Neural-network predictions for known or invented materials (not simulated directly):

With ML-r2SCAN+rVV10, we obtain for cubic BN(100) on a LaOS(201) substrate (remark: this method failed a lab check) a work of separation W_sep of 2.02 J/m2.
Calculations on PbZrO3(100) on a MgTe(11-20) substrate with ML-r2SCAN+rVV10 (remark: this method failed a lab check) yield a work of separation W_sep of 0.62 J/m2.
Calculations on P42/mnm IrO2(100) on Im-3m Mo(110) with ML-r2SCAN+rVV10 (remark: this method failed a lab check) yield a work of separation W_sep of 5.08 J/m2.
Calculations on F-43m DyNiSb(110) on Pm-3m BaSnO3(110) with ML-r2SCAN+rVV10 (remark: this method failed a lab check) yield a work of separation W_sep of 2.30 J/m2.
Calculations on ZnSe(110) on an AlAsO4(01-12) substrate with ML-r2SCAN+rVV10 (remark: this method failed a lab check) yield a work of separation W_sep of 0.72 J/m2.
With ML-r2SCAN+rVV10, we obtain for CdZnTe2(112) [zincblende (110)] on a LaBi(100) substrate (remark: this method failed a lab check) a work of separation W_sep of 0.57 J/m2.
With ML-r2SCAN+rVV10, we obtain for Ti5Si4(001) on a LaOS(110) substrate (remark: this method failed a lab check) a work of separation W_sep of 2.42 J/m2.
With ML-r2SCAN+rVV10, we obtain for WB2(0001) on a Si(110) substrate (remark: this method failed a lab check) a work of separation W_sep of 4.25 J/m2.